ML-r2SCAN gives a neutral Se vacancy in Cu2GeTeSe2 in Imm2 (Se-rich) an E_f of 1.74 eV.
ML-r2SCAN+D3 gives gallium-germanium-silicon-selenium-sulfur glass (15 at.% Ga, 14 at.% Ge, 16 at.% Si, 6 at.% Se and 49 at.% S) (remark: a learned potential made the glass) a ΔE_form of -0.46 eV/atom.
ML-HSE06 predicts that Cs6BaF8 in P1 has a predicted band-gap energy of 7.04 eV.
ML-r2SCAN+rVV10 gives a Fe(110) coating on SnO2(100) (remark: this method failed a lab check) a W_sep of 2.74 J/m^2.
ML-r2SCAN predicts that a neutral Au vacancy in ScPdIrAu in F-43m (Au-rich) has an E_f of 1.24 eV.
ML-r2SCAN+rVV10 gives Tl(0001) on NbB(111) (CrB structure) (remark: this method failed a lab check) a W_sep of 1.69 J/m^2.
ML-r2SCAN gives Ba2YCu2GaO7 in Ima2 (remark: without LO-TO splitting) a highest Γ-point phonon frequency of 679 cm^-1.
ML-r2SCAN+rVV10 predicts that C8H8DyPO9 in P-1 has a shear modulus of 15.3 GPa.
ML-r2SCAN gives Ta48Ge15Sb in P1 an ωp of 2.00 eV.
ML-r2SCAN+rVV10 with HSE06 band edges predicts that 1L-TiS3 on an Ir(110) electrode (remark: this method failed a lab check) has a ΦBn of 0.19 eV.
ML-r2SCAN+rVV10 predicts that a Sb(0001) coating on Li2CO3(001) (remark: this method failed a lab check) has a W_sep of 0.21 J/m^2.
ML-PBEsol gives the (013) surface of PuCoAl in Amm2 a surface energy γ of 1.62 J/m^2.
ML-r2SCAN+rVV10 predicts that magnesium-gallium-tellurium-selenium glass (58 at.% Mg, 14 at.% Ga, 18 at.% Te and 10 at.% Se) (remark: a learned potential made the glass) has a tensile modulus of 45.8 GPa.
ML-r2SCAN predicts that the (30-31) surface of LiYGa4 in P-6m2 has a workfunction of 3.91 eV.
ML-r2SCAN gives Zr2Ga4C5 in R-3m (remark: without LO-TO splitting) a highest Γ-point phonon frequency of 751 cm^-1.
ML-r2SCAN gives a (100)-oriented surface of RbCuSnTe3 in P2_1/m a surface energy γ of 0.18 J/m^2.
ML-r2SCAN+rVV10 gives IrP2O5 in Cm an E_form of -1.73 eV/atom.
ML-r2SCAN gives Sn in dilute solid solution in body-centered cubic Rh a ΔH_sol (elemental solute reference) of -0.79 eV.
ML-HSE06 gives the (001) surface of Cu2SiO4 in I41/amd (from the bulk band edges) a valence band maximum below the vacuum level of 8.46 eV.
ML-r2SCAN and r2SCAN+rVV10 predicts that K2AsS3 in C2/m has a high-frequency dielectric constant ε∞ of 3.63.
ML-r2SCAN with HSE06's shift predicts that Mg20.8Ga19Ca5.4O54.8 glass (remark: a learned potential made the glass; this method failed a lab check) has a predicted optical band gap (Tauc) of 3.79 eV.
ML-r2SCAN gives Ba2Ag3In4Al in P-4m2 an ωp of 4.41 eV.
ML-r2SCAN+rVV10 gives tellurium-selenium glass (82 at.% Te and 18 at.% Se) (remark: a learned potential made the glass) a tensile modulus of 18.3 GPa.
ML-r2SCAN+rVV10 gives 1L-MoTe2 on a Pt(111) electrode a Wad (unrelaxed) of 1.41 J/m^2.
ML-r2SCAN predicts that a neutral O vacancy in KBa2P5O15 in Pc (O-rich) has an E_f of 3.72 eV.
ML-r2SCAN predicts that a neutral Ni vacancy defect in Fe43Si15Ni9As2W in Pmn2_1 (Ni-rich chemical potentials) has an E_f of 0.65 eV.
ML-r2SCAN gives a (010)-oriented surface of Mn5B in P2_1/c a workfunction of 4.06 eV.
ML-r2SCAN+rVV10 predicts that FrCaCu3Sb2S6 in C2/m has a predicted band-gap energy of 1.17 eV.
ML-HSE06 predicts that a (12-32)-oriented surface of BaSr3Te3WO16 in R3 (from the bulk band edges) has a valence band maximum below the vacuum level of 7.57 eV.
ML-r2SCAN gives a neutral O vacancy defect in Tm2ZrV4O14 in P-1 (O-rich chemical potentials) an E_f of 4.63 eV.
ML-r2SCAN with hybrid band edges gives the amorphous Ga0.6P0.4O1.9/1L-MoSe2 interface (remark: a learned potential made the glass; this method failed a lab check) a conduction band discontinuity (Ga0.6P0.4O1.9 minus MoSe2) of 0.80 eV.
ML-r2SCAN+rVV10 predicts that the MgBr2 homobilayer (remark: this method failed a lab check) has a work of separation W_sep of 0.175 J/m^2.